Approximate values from a learned model for known or invented materials (not first-principles results)

ML-r²SCAN gives Pt2AlMg [P4/mmm, tetragonal] an elastic modulus c66 of 94.0 GPa. ML-r²SCAN gives CaIrIn2 [Pnma] an elastic modulus c66 of 39.4 GPa. ML-r2SCAN+U gives Bi2Sc2Cr2O9 [Pbam, orthorhombic] an elastic modulus c66 of 61.6 GPa. ML-r²SCAN gives SrAu3Ga3 [Pmmn] an elastic modulus c66 of 22.4 GPa. ML-r²SCAN gives AuSbS [Pca21] an elastic modulus c66 of 9.2 GPa. ML-r²SCAN predicts that Ca3Sc3Si4Ge4As4 [P21/c, monoclinic] has an elastic modulus c66 of 45.0 GPa. ML-r²SCAN predicts that CsIP2O6 [P21/c, monoclinic] has an elastic modulus c66 of 10.7 GPa. ML-r²SCAN gives Co47NiGa16 [Fmm2, orthorhombic] an elastic modulus c66 of 88.9 GPa. ML-r²SCAN predicts that Ti5MoGe2 [P-4m2, tetragonal] has an elastic modulus c66 of 56.7 GPa. ML-r²SCAN gives Pd2Au3Ge [Pmm2, orthorhombic] an elastic modulus c66 of 26.7 GPa. ML-r²SCAN gives C4H7N3O [P21/c, monoclinic] an elastic modulus c66 of 9.2 GPa. ML-r2SCAN+U gives BaY2NiO5 [Pnma, orthorhombic] an elastic modulus c66 of 61.6 GPa. ML-r²SCAN predicts that Ru4Al3B2 [P4/mmm, tetragonal] has an elastic modulus c66 of 127.2 GPa. ML-r2SCAN+rVV10 predicts that Zr2Se3Te [Pmn21, orthorhombic] has an elastic modulus c66 of 41.1 GPa. ML-r²SCAN gives Ba3Pt2Ge4 [C2/m, monoclinic] an elastic modulus c66 of 28.8 GPa. ML-r2SCAN+U predicts that Ni3Fe2O7 [I4/mmm, tetragonal] has an elastic modulus c66 of 72.5 GPa. ML-r²SCAN predicts that ZnLu2(SeO3)4 [Pc, monoclinic] has an elastic modulus c66 of 23.8 GPa. ML-r²SCAN gives Ba16Hf6In2Pd5Au7 [P4/mmm] an elastic modulus c66 of 16.7 GPa. ML-r²SCAN predicts that CaPBN [P4/nmm, tetragonal] has an elastic modulus c66 of 76.1 GPa. ML-r²SCAN gives Pd5WAg4 [P4/mmm, tetragonal] an elastic modulus c66 of 33.2 GPa. ML-r²SCAN predicts that ZrRh2Cu [P4/mmm, tetragonal] has an elastic modulus c66 of 105.8 GPa. ML-r2SCAN+rVV10 gives C6H12BrSnNO5 [Cc, monoclinic] an elastic modulus c66 of 7.0 GPa. ML-r²SCAN gives ScPtGa5 [P4/mmm, tetragonal] an elastic modulus c66 of 22.8 GPa. ML-r²SCAN gives ScTa2TiMo3C6 [I4/mmm, tetragonal] an elastic modulus c66 of 213.6 GPa. ML-r²SCAN predicts that SrCaAgP3 [Fmmm, orthorhombic] has an elastic modulus c66 of 25.3 GPa. ML-r²SCAN gives BaAuBi3 [Pmn21, orthorhombic] an elastic modulus c66 of 12.0 GPa. ML-r2SCAN+rVV10 predicts that O12H12Se4 [P4/mmm, tetragonal] has an elastic modulus c66 of 19.0 GPa. ML-r²SCAN gives HfPd9Al2 [P4/mmm] an elastic modulus c66 of 93.9 GPa. ML-r2SCAN+U gives Co2V2O5(TeO3)2 [P21/m, monoclinic] an elastic modulus c66 of 39.0 GPa. ML-r²SCAN gives Ba2La2O5 [C2/m, monoclinic] an elastic modulus c66 of 35.5 GPa. ML-r2SCAN+U gives Zn3Tc2AsW3NO17 [P21] an elastic modulus c66 of 51.2 GPa. ML-r2SCAN+rVV10 predicts that H21C17IN4O7 [P-1] has an elastic modulus c66 of 7.1 GPa.